These calculated values have been blurred a little, so none is exact

Formula  Symmetry  System  Functional  Result
fcc Ni  -  Au on Ni moving with a neighbouring V_Ni  approximate r2SCAN  diffusion barrier (in all three dimensions) 1.08 eV
4H-SiC  -  substitutional B on the C sublattice diffusing with a C vacancy [-1]  approximate r2SCAN  migration enthalpy (within the (0 0 1) plane) 4.18 eV
HfO2  P21/c  P interstitial in the -1 charge state, monoclinic  approximate r2SCAN  rate-limiting migration barrier (within the (1 0 0) plane) 1.58 eV
bixbyite diindium trioxide  -  vanadium diffusing interstitially, q = +3, unpaired electrons: 2  approximate r2SCAN  migration barrier (in all three dimensions) 2.07 eV